# Predictions of a model fitted to DFT for known or invented materials (not calculations)

[ML-r2SCAN+rVV10] RbTmHf3CdSe3S9 in No. 15 (remark: 4f levels left out): predicted band gap = 1.71 eV
[ML-r2SCAN] BeGeAs2 in No. 122, at 300 K: isotopically pure κph = 54 W/m·K
[ML-r2SCAN with HSE06 band edges] RhGe in contact with 3C-SiC(110) (remark: this method failed a lab check): Schottky barrier Φn = 0.69 eV
[ML-r2SCAN] ordered MgSiAs0.5P1.5 in No. 5, V(P)[0], P-rich: formation energy E_f = 3.34 eV
[ML-r2SCAN] amorphous 32.9Sc2O3·57.1SiO2·10Y2O3 (remark: a learned potential made the glass): predicted gap with tail states = 4.35 eV
[ML-r2SCAN] Ti4Cu3SiAg2(001) surface in No. 62: workfunction = 4.16 eV
[ML-r2SCAN] LaMg5Ga2 in No. 38: shear modulus = 28.0 GPa
[ML-r2SCAN+rVV10] 1L ZrS3 on a Pd(110) electrode: ideal work of separation (unrelaxed) = 2.25 J/m2
[ML-HSE06] Sr2Ge (distrontium germanide) in No. 62, Sr(i) (remark: further charges may be stable): (+/0) donor level above the valence band = 0.77 eV
[ML-DD-RSH-CAM] CuIn3As2Se2 in No. 115, Se(As) (remark: further charges may be stable): (+/0) donor level above the valence band = 0.67 eV
[ML-r2SCAN] Ta2AuB(010) surface in No. 63: workfunction = 4.96 eV
[an ML model of a dielectric-dependent hybrid+SOC] β-Al0.25In0.5Ga1.25O3/β-Al0.75In0.5Ga0.75O3 on β-Al0.5In0.5GaO3(001) (remark: this method failed a lab check): conduction band discontinuity ΔEc (positive if higher in β-Al0.75In0.5Ga0.75O3) = 0.23 eV
[ML-r2SCAN+rVV10] Fm-3m Ir(100) on P63/m Si3N4(0001), fit 2 (remark: this method failed a lab check): interface separation energy = 3.44 J/m2
[ML-r2SCAN] La2PtAs2 in No. 194: bulk modulus B = 91 GPa
[ML-r2SCAN] Zr6CrSb2 in No. 189: bulk modulus B = 106 GPa
[ML-r2SCAN+rVV10] tetragonal Cu2WS4(001) grown on cubic antiperovskite Ca3PN(110) (remark: this method failed a lab check): interface separation energy = 0.65 J/m2